Machine-learning estimates

Calculations on TmLuIrAu (F-43m) with ML-r²SCAN yield a plasma energy ħω_p (r2SCAN) of 5.9 eV.

Calculations on Sr2Ca3Sn2BN3 (P63/mmc) with ML-r²SCAN yield a ħω_p of 2.8 eV.

Calculations on BaAu2Sn2 (P21/c) with ML-r²SCAN yield a ħω_p of 3.4 eV.

Calculations on Au1 Ca1 Rh2 (P2_1/m) with ML-r²SCAN yield a ħω_p of 3.4 eV.

Calculations on Au1 C1 Zr3 (R-3c) with ML-r²SCAN yield a ħω_p of 2.8 eV.

Calculations on Mg1 Pd4 Ti1 Zn2 (P4/mmm) with ML-r²SCAN yield a ħω_p of 4.7 eV.

Calculations on Mg8 Pd1 (I4/mmm) with ML-r2SCAN+rVV10 yield a ħω_p of 6.3 eV.

Calculations on SmMnCoB2 (P4/m) with ML-r²SCAN yield a ħω_p of 2.4 eV.